At the ML-r2SCAN+rVV10 level, Ni(001) on Ti-ended TiB2(0001) (aluminium diboride structure) (remark: this method failed a lab check) shows a work of separation of 5.7 J/m².
According to ML-r2SCAN+rVV10, Pd(111) on Sr2TiO4(001) (K2NiF4 structure) (remark: this method failed a lab check) has a work of separation of 1.1 J/m².
According to ML-r2SCAN+rVV10, Mo(110)/MoO2(100) (tugarinovite structure) (remark: this method failed a lab check) has a work of separation of 2.8 J/m².
According to ML-r2SCAN+rVV10, Li(110) on Mg-ended KMgF3(001) (cubic perovskite structure) (remark: this method failed a lab check) has a work of separation of 0.5 J/m².
According to ML-r2SCAN+rVV10, W(110)/PtSi(011) (MnP structure) (remark: this method failed a lab check) has a work of separation of 3.8 J/m².
According to ML-r2SCAN+rVV10, Pt(111)/MgAl2O4(001) (spinel structure) (remark: this method failed a lab check) has a work of separation of 0.9 J/m².
According to ML-r2SCAN+rVV10, Cr(110) on MoO3(100) (molybdite structure) (remark: this method failed a lab check) has a work of separation of 2.7 J/m².
At the ML-r2SCAN+rVV10 level, TiN(001) on Hf-ended SrHfO3(010) (orthorhombic perovskite structure) (remark: this method failed a lab check) shows a work of separation of 2.2 J/m².
At the ML-r2SCAN+rVV10 level, Au(111)/Al-terminated Ti2AlN(0001) (211 MAX structure) (remark: this method failed a lab check) shows a work of separation of 3.1 J/m².
At the ML-r2SCAN+rVV10 level, Cu(111)/Ga2O3(11−20) (corundum structure) (remark: this method failed a lab check) shows a work of separation of 1.3 J/m².
At the ML-r2SCAN+rVV10 level, Ce(111)/In2O3(110) (bixbyite structure) (remark: this method failed a lab check) shows a work of separation of 3.1 J/m².
According to ML-r2SCAN+rVV10, CuZn(110)/C(0001) (graphite structure) (remark: this method failed a lab check) has a work of separation of 0.4 J/m².
At the ML-r2SCAN+rVV10 level, RuAl(110)/In2O3(11−20) (corundum structure) (remark: this method failed a lab check) shows a work of separation of 2.3 J/m².
According to ML-r2SCAN+rVV10, Nb(110)/MoB(112) (α-MoB structure) (remark: this method failed a lab check) has a work of separation of 4.8 J/m².
According to ML-r2SCAN+rVV10, RuAl(110)/LiTaO3(10−10) (lithium niobate structure) (remark: this method failed a lab check) has a work of separation of 1.3 J/m².
According to ML-r2SCAN+rVV10, Ga(010)/Al-terminated Ta2AlC(0001) (211 MAX structure) (remark: this method failed a lab check) has a work of separation of 2.3 J/m².
According to ML-r2SCAN+rVV10, CuPd(110)/BeO(11−20) (wurtzite structure) (remark: this method failed a lab check) has a work of separation of 0.9 J/m².
According to ML-r2SCAN+rVV10, Mo(110)/PtSi(210) (MnP structure) (remark: this method failed a lab check) has a work of separation of 3.8 J/m².
According to ML-r2SCAN+rVV10, Cr(110)/MoN-terminated MoN(11−20) (δ-MoN structure) (remark: this method failed a lab check) has a work of separation of 4.1 J/m².
At the ML-r2SCAN+rVV10 level, Sr(001) on TiO2-ended BaTiO3(001) (cubic perovskite structure) (remark: this method failed a lab check) shows a work of separation of 2.1 J/m².
At the ML-r2SCAN+rVV10 level, Re(0001)/YAlO3(001) (orthorhombic perovskite structure) (remark: this method failed a lab check) shows a work of separation of 1.7 J/m².
According to ML-r2SCAN+rVV10, Pt(001)/W-terminated W2B(001) (CuAl2 structure) (remark: this method failed a lab check) has a work of separation of 6.2 J/m².
At the ML-r2SCAN+rVV10 level, Ga(010)/HfO2(111) (baddeleyite structure) (remark: this method failed a lab check) shows a work of separation of 0.8 J/m².
According to ML-r2SCAN+rVV10, Au(001)/NbSi2(0001) (C40 structure) (remark: this method failed a lab check) has a work of separation of 2.8 J/m².
At the ML-r2SCAN+rVV10 level, Pd(111)/RuO2(110) (rutile structure) (remark: this method failed a lab check) shows a work of separation of 1.9 J/m².
At the ML-r2SCAN+rVV10 level, Mg(0001) on SrO(110) (rock salt structure) (remark: this method failed a lab check) shows a work of separation of 1.2 J/m².
At the ML-r2SCAN+rVV10 level, Au(001)/VC(001) (rock salt structure) (remark: this method failed a lab check) shows a work of separation of 1.8 J/m².
At the ML-r2SCAN+rVV10 level, Rh(111) on IrSi(011) (MnP structure) (remark: this method failed a lab check) shows a work of separation of 4.1 J/m².
At the ML-r2SCAN+rVV10 level, Mg(0001)/Hf-terminated HfB2(0001) (aluminium diboride structure) (remark: this method failed a lab check) shows a work of separation of 2.7 J/m².
At the ML-r2SCAN+rVV10 level, Ba(110)/TaN(10−10) (tungsten carbide structure) (remark: this method failed a lab check) shows a work of separation of 1.7 J/m².
At the ML-r2SCAN+rVV10 level, Sb(0001)/SrF2(110) (fluorite structure) (remark: this method failed a lab check) shows a work of separation of 0.2 J/m².
According to ML-r2SCAN+rVV10, Ni(001) on C-ended W2C(110) (ζ-Fe2N structure) (remark: this method failed a lab check) has a work of separation of 3.9 J/m².